Machine-learning estimates, not calculations

Calculations on B on Si's site next to interstitial Cu in α-quartz SiO2 (P3221) with surrogate HSE06 yield an E_bind (B(Si)⁻ + Cuᵢ⁻ ⇌ (B(Si)–Cuᵢ)²⁻, positive = bound) of -0.35 eV.
Calculations on a Ga–vacancy defect pair (GaSi–VSi) in beta-silicon nitride with surrogate HSE06 yield an E_bind (Ga(Si)⁻ + V(Si)⁰ ⇌ (Ga(Si)–V(Si))⁻, positive = bound) of 0.26 eV.
With ML-HSE06, we obtain for a Br–Ge defect pair (BrO–GeIn) in IGZO (P2/m, No. 10) (an ordered alloy) an E_bind (E_F = E_v + E_g/2, positive = bound) of -0.29 eV.
With ML-predicted HSE06, we obtain for a Zn–Cr defect pair (Zn(In)–Crᵢ) in zinc-blende indium phosphide (F-43m, No. 216) an E_bind (n-type limit, E_F = E_c, positive = bound) of 0.33 eV.
With surrogate HSE06, we obtain for a Li–vacancy defect pair (LiAl–VO) in α-alumina (R-3c, No. 167) an E_bind (Li(Al)²⁻ + V(O)²⁺ ⇌ (Li(Al)–V(O))⁰, positive = bound) of 2.62 eV.
Calculations on a P–Ta defect pair (PIn–TaIn) in c-indium oxide with surrogate HSE06 yield an E_bind (E_F = E_v + E_g/2, positive = bound) of -0.58 eV.
Calculations on a N–Li defect pair (N(O)–Liᵢ) in polar orthorhombic hafnium oxide (Pca2₁, No. 29) with ML-HSE06 yield an E_bind (N(O)⁺ + Liᵢ⁺ ⇌ (N(O)–Liᵢ)²⁺, positive = bound) of 0.03 eV.
Calculations on a La–S defect pair (LaAl–SN) in w-aluminum nitride with ML-estimated HSE06 yield an E_bind (p-type limit, E_F = E_v, positive = bound) of -0.35 eV.
Calculations on Si on Ga's site next to interstitial Cl in wurtzite GaN (P63mc) with ML-predicted HSE06 yield an E_bind (p-type limit, E_F = E_v, positive = bound) of -0.36 eV.
Calculations on N on O's site next to interstitial Ni in cubic Sc2O3 (Ia-3) with ML-estimated HSE06 yield an E_bind (N(O)⁺ + Niᵢ²⁺ ⇌ (N(O)–Niᵢ)³⁺, positive = bound) of 0.18 eV.
Calculations on a B–F defect pair (B(Ge)–Fᵢ) in diamond-cubic germanium with ML-predicted HSE06 yield an E_bind (B(Ge)⁻ + Fᵢ⁺ ⇌ (B(Ge)–Fᵢ)⁰, positive = bound) of 0.72 eV.
With ML-predicted HSE06, we obtain for a C–P defect pair (CO–PZr) in ordered Hf₀.₅Zr₀.₅O₂ (Pc, No. 7) (an ordered alloy) an E_bind (C(O)²⁺ + P(Zr)⁺ ⇌ (C(O)–P(Zr))³⁺, positive = bound) of 2.62 eV.
Calculations on a W–W defect pair (WHf–WHf) in zircon-type hafnium silicate with ML-predicted HSE06 yield an E_bind (W(Hf)⁺ + W(Hf)⁺ ⇌ (W(Hf)–W(Hf))²⁺, positive = bound) of -0.05 eV.
With ML-HSE06, we obtain for an In–Sn defect pair (InZn–SnZn) in zinc-blende ZnTe an E_bind (In(Zn)⁺ + Sn(Zn)⁰ ⇌ (In(Zn)–Sn(Zn))⁺, positive = bound) of 0.14 eV.
Calculations on a Br–C defect pair (BrO–CO) in beta-gallium oxide with ML-predicted HSE06 yield an E_bind (neutral pair from neutral constituents, positive = bound) of 0.93 eV.
With ML-predicted HSE06, we obtain for a P–Sb defect pair (PSi–SbC) in 4H-silicon carbide an E_bind (P(Si)⁺ + Sb(C)⁺ + 2 e⁻ ⇌ (P(Si)–Sb(C))⁰, positive = bound) of 0.73 eV.
With ML-HSE06, we obtain for a Lu–Ti defect pair (LuGe–TiGe) in α-quartz germanium dioxide an E_bind (n-type limit, E_F = E_c, positive = bound) of 0.1 eV.
Calculations on a Ta–vacancy defect pair (TaSi–VSi) in zinc-blende Si₀.₅Ge₀.₅ (an ordered alloy) with ML-HSE06 yield an E_bind (neutral pair from neutral constituents, positive = bound) of 1.1 eV.
Calculations on interstitial Mn next to interstitial O in diamond cubic Si (Fd-3m) with estimated HSE06 yield an E_bind (neutral pair from neutral constituents, positive = bound) of 0.65 eV.
With surrogate HSE06, we obtain for a Ba–Mg defect pair (BaZr–MgZr) in monoclinic zirconia an E_bind (neutral pair from neutral constituents, positive = bound) of 1.62 eV.
With ML-HSE06, we obtain for a Be–H defect pair (Be(Ga)–Hᵢ) in zinc-blende gallium arsenide an E_bind (n-type limit, E_F = E_c, positive = bound) of -0.12 eV.
With ML-HSE06, we obtain for interstitial C next to interstitial O in C (Fd-3m) an E_bind (Cᵢ⁰ + Oᵢ²⁻ ⇌ (Cᵢ–Oᵢ)²⁻, positive = bound) of 2.99 eV.
Calculations on a Ca–Mg defect pair (CaSn–MgSn) in rutile tin dioxide with ML-predicted HSE06 yield an E_bind (neutral pair from neutral constituents, positive = bound) of 1.79 eV.
Calculations on a Mg–Ti defect pair (MgMo–TiMo) in 2H-molybdenum disulfide (P6₃/mmc, No. 194) with surrogate HSE06 yield an E_bind (Mg(Mo)⁰ + Ti(Mo)⁻ ⇌ (Mg(Mo)–Ti(Mo))⁻, positive = bound) of 0.79 eV.